Formula & Method & Remark & Energy of formation [eV per atom] \\
\hline
melt-quenched amorphous Zr70Pd30 & ML-DFT (r2SCAN) & a learned potential made the glass & -0.3 \\
glassy Al10Sb19Te43S28 (at.%) & ML-r2SCAN+rVV10 & a learned potential made the glass & -0.3 \\
amorphous Bi18S16Se66 & ML-r2SCAN+rVV10 & a learned potential made the glass & 0.0 \\
glassy ZrO2–ZnO (52 mol% ZrO2, 48 mol% ZnO) & ML-r2SCAN+rVV10 & a learned potential made the glass & -2.9 \\
glassy Ge27Si20Se53 (at.%) & ML-r2SCAN+rVV10 & a learned potential made the glass & -0.2 \\
amorphous Si51Co49 & ML-DFT (r2SCAN) & a learned potential made the glass & -0.2 \\
glassy B16Te84 (at.%) & ML-r2SCAN+rVV10 & a learned potential made the glass & 0.1 \\
glassy Ge41Te20Se15S24 (at.%) & ML-r2SCAN+rVV10 & a learned potential made the glass & -0.1 \\